# Properties predicted by machine learning for possibly hypothetical materials (not calculations)

ML-r²SCAN+rVV10 with HSE06 band edges run on single-layer InSe/TiN (110) (remark: this method failed a lab check) finished: n-type Schottky barrier = 0.64 eV
ML-HSE06 on a learned potential's paths run on B2Ba2MgO6 (#166), migration of the oxygen vacancy, ion charge: -2, path: the easiest finished: E_m = 0.73 eV
ML-r²SCAN run on intermetallic ThNi2 (#227) finished: bulk resistivity at room temperature = 28.8 μΩ-cm
ML-r²SCAN+rVV10 run on SiTe2S6 in bilayer form (remark: this method failed a lab check) finished: work of adhesion (W_ad) = 0.268 J m⁻²
ML-r²SCAN run on ClF8In2Ru (#148) finished: electron effective mass m* = 20.3 m_0
ML-r²SCAN+rVV10 on a learned potential's paths run on AsTe (#162), migration of the arsenic vacancy, path: the easiest finished: E_m = 1.14 eV
ML-DD-r²SCANH with spin-orbit coupling run on BiS3SbSe (#12) finished: estimated band gap = 1.21 eV
ML-HSE06 with spin–orbit coupling run on GaAs0.125P0.875/Hg0.125Zn0.875S0.125Se0.875 on In0.6875Ga0.3125P(001) (remark: this method failed a lab check) finished: valence band discontinuity ΔE_v (positive if higher in GaAs0.125P0.875) = 0.57 eV